# Surrogate-model predictions (not calculations)

ML-DFT (r2SCAN) predicts that La5PdIn2 (space group Pbam) has a reflectance at 650 nm of 58.4 %.

ML-DFT (r2SCAN) predicts that TaRu3Al2 (space group P4/mmm) has an interband ε2 at 5 eV of 11.7.

ML-r2SCAN+rVV10 gives CrMo2Te6 (space group P-1) a DOS at EF of 0.298 per eV per atom.

ML-DFT (r2SCAN) gives Ca2PH3 (space group P-1) (at 300 K) a CV of 1.69 MJ/(m³ K).

ML-r2SCAN+rVV10 with HSE06 band edges gives the point defect V_Mg in MgBaS2 (space group I-42d) (defect formation energy minimized over growth conditions) (remark: further charges may be stable) a defect formation energy ΔHD,q (q = +2, EF = EV) of 0.08 eV.

ML-DFT (r2SCAN) predicts that Zr2Cr3Te (space group Cmcm) has a net spin moment of 0.001 μB per atom.

ML-DFT (r2SCAN) gives BaZr(VO4)2 (space group P-3) a minimum lattice thermal conductivity of 0.753 W m⁻¹ K⁻¹.

ML-DFT (r2SCAN) gives Zn6Ga4Ni3Pd2 (space group R-3m) an abs(P(EF)) of 3.6 %.

ML-DFT (r2SCAN) predicts that Ca2Co3Sb3IrPt4 (space group Cm) has a L* (CIELAB colour) of 76.9.

ML-hybrid DFT (HSE06) gives Cs3GaP2 (space group P21/c) an estimated energy gap including spin-orbit interaction of 1.85 eV.

ML-r2SCAN and r2SCAN+rVV10 predicts that CH4LiN3 (space group P21/c) has an optical birefringence of 0.139.

ML-DFT (r2SCAN) predicts that Fe3Sn2As4Pd3 (space group P6/mmm) has a μ0M of 0.002 T.

ML-r2SCAN+rVV10 shifted to the HSE06 gap gives Ba3CeCrSe6 (space group R-3c) a refractive index at 589 nm for light polarized along c of 2.69.

ML-DFT (r2SCAN) predicts that ordered W0.5Mo1.5N3 (space group P4/nmm) has an elastic constant C33 of 552 GPa.

ML-DFT (r2SCAN) predicts that Co6In2B (space group P-62m) has an elastic constant C11 of 223 GPa.

ML-r2SCAN+U and HSE06 predicts that RbMnF4·H2O (space group C2/c) has a reflectivity below the band gap of 0.0369.